# Surrogate-model predictions (not first-principles results)

When the interface between MgPd and InAlP₂(110) is calculated with ML-r2SCAN, the specific interface energy γ_i is 0.54 J m⁻².